# Surrogate-model predictions for real and hypothetical materials (not calculations)

With ML-r2SCAN meta-GGA, we obtain for GaGd₄Ge₂B [Pbca, no. 61] an electrical resistivity at 300 K of 131 μΩ-cm.
With ML-PBEsol + spin-orbit coupling, we obtain for Ti₆Sr₂N₉ [P-31m, no. 162] an electrical resistivity at 300 K of 93 μΩ-cm.